Note: every value here is a machine-learned estimate of the named method's result; none was calculated or measured. Some random noise has been added.

The surrogate r2SCAN data give the relaxed separation work (lower of the values for leaving the impurity on the film or on the substrate) for a layer of AgMg(110) on a substrate of fluorite-type CoSi2(111) with 11.5 atoms/nm² of B sandwiched between them (remark: not checked against measurements) as about 1.7 J/m².
For the binding energy for the nearest-neighbour pair of the Si_O substitutional defect and Ru at an interstitial site in α-Al2O3 (remark: all defects neutral), the surrogate HSE06 value is 5.5 eV.
The entry for Ag(111) on C49-type TiSi2(111) with 12.6 atoms/nm² of F between them (remark: this method has passed no lab check, and failed one on pairs that react) records the surrogate r2SCAN+rVV10 impurity-modified work of separation as about 0.9 J/m².
The pair binding energy (neutral charge states, negative if unbound) that surrogate HSE06 assigns to one Pt atom in place of a host Ge atom in the first coordination shell of Au occupying one Ge site in rutile GeO2 is about 0.43 eV.
